ML-r2SCAN predicts that Ti$_{5}$Mo$_{4}$Zn intermetallic (P4/mmm, no. 123) has an electronic DOS at the Fermi energy of 1.2 per eV per atom. ML-r2SCAN gives V2In4Si2Ir4Rh (P-6m2) an electronic DOS at the Fermi energy of 0.47 per eV per atom. ML-r2SCAN predicts that ZrTi5PoRu4Au (P4/mmm) has an electronic DOS at the Fermi energy of 0.52 per eV per atom. ML-r2SCAN predicts that BaPt$_{2}$Zn$_{9}$ intermetallic (I4$_{1}$/amd, no. 141) has an electronic DOS at the Fermi energy of 0.49 per eV per atom. ML-r2SCAN predicts that Ta$_{4}$Nb$_{3}$Tc$_{3}$Mo$_{6}$W$_{2}$ (Pmc2$_{1}$, no. 26) has an electronic DOS at the Fermi energy of 0.41 per eV per atom. ML-r2SCAN gives Cr$_{3}$Co$_{5}$ intermetallic (Cmmm, no. 65) an electronic DOS at the Fermi energy of 0.70 per eV per atom. ML-r2SCAN gives YMnZnGe2 (I-4m2) an electronic DOS at the Fermi energy of 0.36 per eV per atom. ML-r2SCAN predicts that Y3RhPa7 (Pmma) has an electronic DOS at the Fermi energy of 1.3 per eV per atom. ML-r2SCAN gives Ca$_{2}$La$_{2}$Rh intermetallic (P4/mmm, no. 123) an electronic DOS at the Fermi energy of 0.8 per eV per atom. ML-r2SCAN predicts that CeNiBi (Pnma) has an electronic DOS at the Fermi energy of 0.41 per eV per atom. ML-r2SCAN predicts that AgPt4S8 (R-3m) has an electronic DOS at the Fermi energy of 0.21 per eV per atom. ML-r2SCAN+rVV10 predicts that PdBiPtSn3 (Pnma) has an electronic DOS at the Fermi energy of 0.36 per eV per atom.